| formula | symmetry | system | method | remark | result |
|---|---|---|---|---|---|
| LaAlO3/AgTaO3 on SrTiO3(001) | - | - | an ML model of a dielectric-dependent hybrid + SOC | this method failed a lab check | conduction band offset ΔE_c (positive if lower in LaAlO3) -1.58 eV |
| Zr3Ti3C2N2 | Immm | (110) slab | ML-r²SCAN | - | E_surf 1.85 J/m2 |
| Nb3Te4 | C2/m | - | ML-HSE06 | - | estimated energy gap 0.00 eV |
| 1L HfSe2/Sn(100) | - | - | ML-r²SCAN+rVV10 | - | unrelaxed W_sep 0.40 J/m2 |